Estimates, from a fitted model

# ML-estimated highest phonon frequency [cm⁻¹]; ML-estimated formation energy [eV/atom]; ML-estimated heat conductivity [W/(m K)]
O6TeTi2 | 873 -2.55 2.20
CdS0.2O0.8 | 445 -1.23 4.10
Na₀.₉₅K₀.₀₅H | 598 -0.29 4.83
MgSe₂ | 291 -0.99 2.87
Hf(CrO4)2 | 1016 -2.20 3.70
Nd₀.₆₇La₀.₃₃O₁.₉₁₅ | 672 -3.35 2.26
K0.8Cs0.2Cl | 156 -2.27 2.39
Sr₂Cd₃P₄O₁₅ | 1134 -2.58 1.59
Se0.7Te0.3O2 | 851 -0.88 1.40
ZnSiAs₁.₈Sb₀.₂ | 414 -0.24 7.7
Ba₅Gd₆Cu₃WO₂₀ | 734 -2.97 1.79
Ni2BSbO6 | 1098 -1.76 6.9
Rb₂SmTlO₄ | 479 -2.06 1.94
Hf₅Sn₃B | 430 -0.64 11.9
Sb₄I₂O₅ | 615 -1.19 1.43
PdAg(PO3)2 | 1171 -1.77 2.71